Estimates, from a fitted model

# ML-estimated bulk modulus K [GPa]; ML-estimated nanoindentation hardness [gigapascals]; ML-estimated formation enthalpy [eV/atom]; ML-estimated highest phonon frequency [wavenumbers]; ML-estimated average atomic volume [Å³]
GdI0.03Cl2.97: 38.1 1.2 -2.60 260 24
Cs4TiF6: 26.3 1.9 -3.08 373 23
PdBMo: 264 10 -0.33 596 11.8
Ba2N0.92P0.08: 21.0 1.4 -0.62 362 36
Rb2Co3C24: 94 19 0.14 1610 11.7
LaNi4P12: 135 11 -0.53 460 15.0
DyOsO3: 198 12 -2.40 641 11.7
V1.92P0.08Zn3O8: 114 6.3 -2.14 944 11.6
Bi(GaTe2)3: 28.6 1.7 -0.39 228 32
EuAgSb2: 48.0 1.9 -0.68 150 26
MgMnO2: 159 6.1 -2.58 470 10.2
B0.97H0.03 (Pnnm): 191 37 -0.08 1403 7.4
HoPS4: 45.9 2.5 -1.21 579 23
ScB4 (P4/mbm): 195 31 -0.61 1201 9.2
LiScCr4SnS9: 81 4.2 -1.08 410 18.8
silicon monofluoride: 22.3 4.4 -1.78 630 16.7